Surrogate-model predictions

rhombohedral perovskite AlLaO₃, complex formed by interstitial Mn and a substitutional Sc impurity at the Al site (Mnᵢ–Sc_Al) / surrogate HSE06 / binding energy (positive if they attract) (Sc_Al(0) + Mn_i(0) → Sc_Al–Mn_i(0)): 0.25 eV
alpha-quartz SiO2 [P3221], Cd on Si's site next to interstitial O / ML-estimated HSE06 / binding energy (positive if they attract) (Fermi level at the valence band's top): 1.74 eV
alpha-GaN, complex formed by the N vacancy and a substitutional Y impurity at the Ga site (V_N–Y_Ga) / surrogate HSE06 / binding energy (positive if they attract) (Y_Ga(0) + v_N(+1) → Y_Ga–v_N(+1)): 0.46 eV
diamond-cubic Ge, complex formed by interstitial C and S on a lattice site (Cᵢ–S_Ge) / estimated HSE06 / binding energy (positive if they attract) (S_Ge(+1) + C_i(0) → S_Ge–C_i(+1)): 1.7 eV
alpha-SnO [P4/nmm], complex formed by interstitial C and a substitutional Sb impurity at the Sn site (Cᵢ–Sb_Sn) / ML-predicted HSE06 / binding energy (positive if they attract) (Sb_Sn(+1) + C_i(+2) → Sb_Sn–C_i(+3)): -0.29 eV
monoclinic ordered Hf₀.₅Zr₀.₅O₂ [Pc], complex formed by a substitutional Y impurity at the Hf site and a substitutional Ge impurity at the Zr site (Y_Hf–Ge_Zr), alloy with ordered site occupancy / estimated HSE06 / binding energy (positive if they attract) (Ge_Zr(-2) + Y_Hf(-1) → Ge_Zr–Y_Hf(-3)): -0.15 eV
zinc-blende GaAs [F-43m], Cd on Ga's site next to N on As's site / surrogate HSE06 / binding energy (positive if they attract) (between neutral defects): 0.49 eV
monoclinic ZrO2 [P21/c], C on O's site next to interstitial Cr / surrogate HSE06 / binding energy (positive if they attract) (C_O(-2) + Cr_i(0) → C_O–Cr_i(-2)): 0.79 eV
2H-MoS₂ [P6₃/mmc], complex formed by a substitutional Sr impurity at the Mo site and a substitutional Se impurity at the S site (Sr_Mo–Se_S) / ML-HSE06 / binding energy (positive if they attract) (Se_S(0) + Sr_Mo(0) → Se_S–Sr_Mo(0)): 0.19 eV
antiferrodistortive TiSrO₃, complex formed by interstitial Cl and a substitutional As impurity at the Ti site (Clᵢ–As_Ti) / estimated HSE06 / binding energy (positive if they attract) (As_Ti(+1) + Cl_i(0) → As_Ti–Cl_i(+1)): 0.09 eV
wurtzite AlN, complex formed by a substitutional In impurity at the Al site and a substitutional Be impurity at the Al site (In_Al–Be_Al) / ML-predicted HSE06 / binding energy (positive if they attract) (Be_Al(0) + In_Al(0) → Be_Al–In_Al(0)): 0.09 eV
zinc blende Si₀.₅Ge₀.₅, complex formed by a substitutional Ru impurity at the Si site and a substitutional H impurity at the Ge site (Ru_Si–H_Ge), alloy with ordered site occupancy / surrogate HSE06 / binding energy (positive if they attract) (Fermi level at mid-gap): 1.35 eV
diamond (C), complex formed by S on a lattice site and Cl on a lattice site (S_C–Cl_C) / surrogate HSE06 / binding energy (positive if they attract) (Cl_C(+1) + S_C(+1) → Cl_C–S_C(+2)): 0.78 eV
wurtzite ZnO [P63mc], I on O's site next to Li on Zn's site / ML-estimated HSE06 / binding energy (positive if they attract) (I_O(+1) + Li_Zn(0) → I_O–Li_Zn(+1)): 1.71 eV
monoclinic HfO₂ [P2₁/c], complex formed by a substitutional La impurity at the Hf site and a substitutional B impurity at the Hf site (La_Hf–B_Hf) / ML-predicted HSE06 / binding energy (positive if they attract) (B_Hf(0) + La_Hf(-1) → B_Hf–La_Hf(-1)): 1.27 eV
sphalerite ZnSe, complex formed by interstitial Ni and the Se vacancy (Niᵢ–V_Se) / ML-predicted HSE06 / binding energy (positive if they attract) (v_Se(+2) + Ni_i(0) → v_Se–Ni_i(+2)): 0.53 eV
monoclinic ZnGaInO₄ [P2/m], complex formed by a substitutional Sn impurity at the Ga site and a substitutional Fe impurity at the Zn site (Sn_Ga–Fe_Zn), alloy with ordered site occupancy / ML-estimated HSE06 / binding energy (positive if they attract) (Fe_Zn(0) + Sn_Ga(+1) → Fe_Zn–Sn_Ga(+1)): 0.06 eV
α-Al₂O₃ [R3̄c], complex formed by a substitutional Zn impurity at the Al site and a substitutional Cu impurity at the Al site (Zn_Al–Cu_Al) / estimated HSE06 / binding energy (positive if they attract) (Cu_Al(+1) + Zn_Al(+1) → Cu_Al–Zn_Al(+2)): -0.05 eV
cubic Sc2O3, Cu on Sc's site next to Na on Sc's site / ML-HSE06 / binding energy (positive if they attract) (Fermi level at the conduction band's bottom): -0.78 eV
sinoite (Si₂N₂O), complex formed by a substitutional F impurity at the O site and a substitutional Cl impurity at the N site (F_O–Cl_N) / ML-HSE06 / binding energy (positive if they attract) (Fermi level at mid-gap): 1.08 eV
zinc blende CdTe, complex formed by a substitutional W impurity at the Cd site and a substitutional Ca impurity at the Cd site (W_Cd–Ca_Cd) / estimated HSE06 / binding energy (positive if they attract) (Fermi level at the valence band's top): 0.09 eV
zircon-type ZrSiO₄, complex formed by a substitutional Sc impurity at the Si site and a substitutional S impurity at the O site (Sc_Si–S_O) / ML-HSE06 / binding energy (positive if they attract) (Fermi level at the valence band's top): 3.14 eV
h-BN [P63/mmc], Al on B's site next to interstitial Ni / ML-HSE06 / binding energy (positive if they attract) (Fermi level at the valence band's top): 0.56 eV
bixbyite In2O3 [Ia-3], Cu on In's site next to Si on In's site / surrogate HSE06 / binding energy (positive if they attract) (Cu_In(0) + Si_In(+1) → Cu_In–Si_In(+1)): 0.66 eV
zinc-blende GaSb [F-43m], As on Ga's site next to interstitial O / ML-estimated HSE06 / binding energy (positive if they attract) (As_Ga(+1) + O_i(0) → As_Ga–O_i(+1)): 0.16 eV
zinc-blende GaP [F-43m], Be on Ga's site next to Re on Ga's site / ML-HSE06 / binding energy (positive if they attract) (between neutral defects): 1.36 eV
beta-Si₃N₄ [P6₃/m], complex formed by interstitial H and interstitial Be (Hᵢ–Beᵢ) / ML-HSE06 / binding energy (positive if they attract) (Be_i(+2) + H_i(-1) → Be_i–H_i(+1)): 3.05 eV
rutile TiO₂, complex formed by interstitial Mn and a substitutional Hf impurity at the Ti site (Mnᵢ–Hf_Ti) / ML-predicted HSE06 / binding energy (positive if they attract) (Fermi level at mid-gap): 0.04 eV
beta-Ga₂O₃, complex formed by a substitutional F impurity at the O site and a substitutional As impurity at the Ga site (F_O–As_Ga) / estimated HSE06 / binding energy (positive if they attract) (As_Ga(+2) + F_O(+1) → As_Ga–F_O(+3)): -1 eV
c-Si, complex formed by Se on a lattice site and Ga on a lattice site (Se_Si–Ga_Si) / estimated HSE06 / binding energy (positive if they attract) (Ga_Si(-1) + Se_Si(+2) → Ga_Si–Se_Si(+1)): 1.41 eV
hafnon (HfSiO₄), complex formed by a substitutional Lu impurity at the Si site and a substitutional In impurity at the Si site (Lu_Si–In_Si) / surrogate HSE06 / binding energy (positive if they attract) (In_Si(+1) + Lu_Si(+1) → In_Si–Lu_Si(+2)): 0.42 eV
wurtzite BeO [P6₃mc], complex formed by interstitial vanadium and a substitutional Y impurity at the Be site / ML-HSE06 / binding energy (positive if they attract) (Fermi level at mid-gap): -0.28 eV